Rough figures, taken from calculations and perturbed at random.

Within approximate r²SCAN, the upper limit of the migration energy for three-dimensional diffusion for interstitial vanadium diffusion in wurtzite BeO (P63mc, #186, charge state +2, unpaired electrons: 3) comes to 2.38 eV.
Note that the approximate HSE binding energy (neutral pair from neutral constituents, > 0 is attractive) for interstitial F next to interstitial H in wurtzite GaN (P63mc) (remark: F_i–H_i can rearrange into a lower defect; F_i can rearrange into a lower defect) is 4.05 eV.
The predicted migration barrier within the (1 0 0) plane for H_i diffusion in monoclinic HfO2 (P21/c, #14, charge state -1) (remark: The r2SCAN search in the smaller supercell gave a path whose top lies 0.5 eV above this path's highest saddle in that same cell), using approximate HSE, is about 1.76 eV.
The predicted ΔEv (AlP0.25Sb0.75 relative to GaAs0.125Sb0.875) for the AlP1−xSbx (x = 0.75)–GaAs1−xSbx (x = 0.875) heterointerface, (001) orientation, at the in-plane lattice constant of GaSb, using approximate HSE06 with spin–orbit coupling, is about -0.54 eV.
Next is a N dopant on an O site in bixbyite In2O3, where approximate HSE puts the metastable donor ionization energy (0/+1) at about 0.90 eV.
The approximate HSE metastable charge-state transition level (+1/+2) under the CBM for a Sr dopant on a Zr site complexed with a C dopant on an O site in baddeleyite (ZrO2) is about 1.77 eV.
